- Cs₂Ni₃S₄ (P6₃/mmc, hexagonal), F substituting for S, at the chemical potential limit most favorable to the defect: ML-r2SCAN+rVV10 with HSE06 band edges (remark: further charges may be stable) formation energy ΔE_f with the Fermi level at the center of the bandgap 1.85 eV